Estimated by a model fitted to DFT

crystal	space group	case	method	result
4H-SiC	P63mc	Ga on Si's site next to vanadium (V, which isn't a vacancy) on C's site	ML-estimated HSE06	binding energy of the complex ((Ga_Si–vanadium_C)^× from Ga_Si′ + vanadium_C^•, positive means attraction) 1 eV
monoclinic HfO2	P21/c	Cu on Hf's site next to interstitial Na	surrogate HSE06	binding energy of the complex ((Cu_Hf–Na_i)′′ from Cu_Hf′′′ + Na_i^•, positive means attraction) 1.9 eV
beta-Si3N4	P63/m	La on Si's site next to a vacancy of Si	ML-estimated HSE06	binding energy of the complex ((La_Si–V_Si)′′′′ from La_Si′ + V_Si′′′, positive means attraction) 0.17 eV
elemental silicon-I	-	C_i–Ni_i center	ML-HSE06	binding energy of the complex ((C_i–Ni_i)^× from C_i^× + Ni_i^×, positive means attraction) 0.88 eV
diamond-cubic germanium	-	Si_Ge–Be_i center	surrogate HSE06	binding energy of the complex (E_F at midgap, positive means attraction) 0.24 eV
sapphire (aluminum(III) oxide)	-	Mo_Al–Li_i center	surrogate HSE06	binding energy of the complex ((Mo_Al–Li_i)′′′ from Mo_Al′′ + Li_i′, positive means attraction) 1.43 eV
wurtzite AlN	P63mc	Mo on Al's site next to interstitial Cr	ML-predicted HSE06	binding energy of the complex ((Mo_Al–Cr_i)^•• from Mo_Al^• + Cr_i^•, positive means attraction) 0.16 eV
α-quartz SiO2	P3221	Ag on Si's site next to interstitial F	ML-estimated HSE06	binding energy of the complex ((Ag_Si–F_i)^• from Ag_Si^× + F_i^•, positive means attraction) 1.55 eV
rutile GeO2	P42/mnm	vacancy of Ge next to interstitial K	estimated HSE06	binding energy of the complex ((V_Ge–K_i)^• from V_Ge^× + K_i^•, positive means attraction) 1.59 eV